# Predictions of a model fitted to DFT for possibly hypothetical materials (not simulated directly)

Q: What does ML-r²SCAN+rVV10 with HSE06 band edges give for P-6m2 NbN(10-10) on P-3m1 Ge2Sb2Te5(0001) (remark: this method failed a lab check)?
A: The hole Schottky barrier is -0.24 eV.

Q: What does ML-r²SCAN+rVV10 give for K12ZnHgS8 (space group Pm) (at T = 300 K)?
A: The lattice thermal diffusivity αL is 0.51 mm²/s.

Q: What does ML-r2SCAN give for CaSn3Au2 (space group C2/m)?
A: The plasmonic figure of merit −ε′/ε″ at 633 nm is 0.36.

Q: What does ML-r2SCAN give for HgS2 (space group Pa-3)?
A: The ρ_calc is 6.52 g/cm³.

Task: estimate the ML-r2SCAN result for stibiotantalite (TaSbO4).
Answer: elastic stiffness constant C66 55.0 GPa

Task: estimate the ML-r2SCAN result for Y3Ni3IrAl2 (space group P-62m).
Answer: R at λ = 550 nm 52.9 %

Task: estimate the ML-r2SCAN result for Mg3(BO3)2 (space group Pnnm) (at 300 K).
Answer: coherences' conductivity κC as a percentage of total lattice thermal conductivity 4.9

Q: What does ML-r²SCAN shifted to the HSE06 gap give for MgTaO3 (space group P-3c1)?
A: The absorption threshold for vertical transitions at α = 10 μm⁻¹ is 2.17 eV.

Task: estimate the ML-r2SCAN result for Y4Ti7Ga2N10 (space group P-1).
Answer: real part ε1 of the complex permittivity for 633 nm light -0.5

Q: What does ML-r²SCAN+rVV10 shifted to the HSE06 gap give for C16H10BrNO2 (space group P-1)?
A: The birefringence value (Δn) at λ = 589 nm is 0.72.

Q: What does ML-r²SCAN with HSE06 band edges give for ScZn on Si(110), with interfacial F (remark: this method failed a lab check)?
A: The hole Schottky barrier is 0.80 eV.

Q: What does ML-r2SCAN give for Cr2Pd3Au (space group P4mm)?
A: The magnitude of the spin polarization at the Fermi level is 0.2 %.